Surrogate-model predictions

compound & method & remark & work of separation [J/m²] \\
\hline
Zr$_5$Si$_3$(0001) (P6$_3$/mcm)/InSe(0001) (R3m) interface & estimated r2SCAN+rVV10 & this method failed a lab check: work of separation & 2.17 \\
Pm-3m YAg(110) on P63/mmc Ti2AlC(0001) & estimated r2SCAN+rVV10 & - & 2.85 \\